Estimates, from a fitted model

For each compound: ML-estimated band gap [electronvolts]; ML-estimated atomic volume Ω [Å^3]
BaPr0.8Tb0.2I4 = 1.89 40.5
Rb₂TiAg₂O₄ = 2.86 18.94
Zn₀.₆Cd₂.₄As₂ = 0.34 24.0
Zr₃Sn₃Xe₂F₂₂ = 5.46 17.39
Mg3Sb1.73Bi0.27 = 0.51 26.4
RbBaAsS₃ = 2.73 29.9
BiTb₄O₆(OH)₃ (P-1) = 3.30 12.50
GeTeOs = 0.60 19.45
Cs₀.₁₉Rb₀.₈₁SnI₃ (Pnma) = 1.71 42.8
Rb2Ga12Se19 = 2.44 26.2
Cs₀.₉₇Rb₀.₀₃SmGeSe₄ = 2.25 31.3
Cs₃AgSnS₄ = 2.69 33.9
Pr3AlP6O18 = 6.54 13.41
MnSbSeO₆ = 2.66 12.98
CeIO₄ = 2.97 15.39
K₂Ge₄Te₉ (P-3c1) = 0.88 33.9
CsYHgTe₃ (Cmcm) = 1.76 36.6
SrMg₀.₈Cd₀.₂SnSe₄ = 2.01 28.4
Ca0.5Cd0.5IrO3 = 0.23 11.73
Sr₀.₂Ba₀.₈CuTeF = 2.31 22.5
La₃NiAlS₇ = 1.92 22.4
BaLa₄Hf₄O₁₅ = 5.24 14.41
SnS₀.₆₂Se₀.₃₈ = 1.00 25.2
Cd13Cu2SnTe9Se7 = 1.13 29.6